Formula, Space group, Functional, A_U
tetragonal Al₃Sc₂₆GeB₆, "I4/mmm, no. 139", ML-r2SCAN, 0.227
AgPd2CoF8, P-1, ML-r²SCAN+rVV10, 3.8
ScZrTa3C5, R3m, ML-r2SCAN, 0.041
tetragonal AlNi₁₅Fe₄, "P4/mmm, no. 123", ML-r2SCAN, 0.96
monoclinic FeGa₃Hf₂, "C2/m, no. 12", ML-r2SCAN, 0.37
ReRu2IrSi6, Pbcn, ML-r2SCAN, 0.124
trigonal RuNiBaO₆, "P312, no. 149", ML-r²SCAN+U, 1.51
monoclinic RuRh₂As, "C2, no. 5", ML-r2SCAN, 0.42
tetragonal ReNd₂H₅, "P4/n, no. 85", ML-r2SCAN, 0.223
XeNO3F, P21/c, ML-r²SCAN+rVV10, 1.60
tetragonal Cu₄V, "I4/m, no. 87", ML-r2SCAN, 1.90
MgAg4Bi5, P4/mmm, ML-r2SCAN, 2.76
trigonal Nd₂RbPTe₂, "P3̄m1, no. 164", ML-r2SCAN, 0.53
tetragonal Y₅AsSe₄, "I4/mmm, no. 139", ML-r²SCAN+rVV10, 2.16
hexagonal Ga₃Ru₂AuNd₃, "P6̄2m, no. 189", ML-r2SCAN, 0.52
rhombohedral MnNiCa₃O₆, "R3̄c, no. 167", ML-r²SCAN+U, 0.204
tetragonal AlLaBa₂Se₅, "P4₂/nmc, no. 137", ML-r²SCAN+rVV10, 0.47
hexagonal Al₃IrLa₃Ge₂, "P6̄2m, no. 189", ML-r2SCAN, 0.99
tetragonal ordered Ba₀.₅Ca₀.₅F₂, "P4/mmm, no. 123", ML-r2SCAN, 0.33
Sc3Ge2SbTe8, Cm, ML-r2SCAN, 0.90
Zr8Ti7N12, R32, ML-r2SCAN, 0.135
Hf3ZrFe, Cm, ML-r2SCAN, 0.192
orthorhombic ordered ZnTe₀.₇₅Se₀.₂₅, "Cmmm, no. 65", ML-r²SCAN+rVV10, 0.62
hexagonal Au₂Ag₄Mg₄La₃Ba₂, "P6₃/mmc, no. 194", ML-r2SCAN, 0.30
cubic CuW₂Mg, "Fm3̄m, no. 225", ML-r2SCAN, 0.74
rhombohedral Ti₁₅ScS₃₂, "R3̄m, no. 166", ML-r2SCAN, 2.9
hexagonal Au₉PdZn₁₇Mg₃La₉, "P6̄2m, no. 189", ML-r2SCAN, 0.47
orthorhombic RhMg₃Ca₃Sr₂, "Amm2, no. 38", ML-r2SCAN, 0.76
tetragonal GaHfAu₄Sc₂, "P4/mmm, no. 123", ML-r2SCAN, 4.9
monoclinic Ni₁₁AgY, "C2/m, no. 12", ML-r2SCAN, 0.31
tetragonal MgCuHf₂, "P4mm, no. 99", ML-r2SCAN, 0.90
TiNbInC, P63mc, ML-r2SCAN, 0.036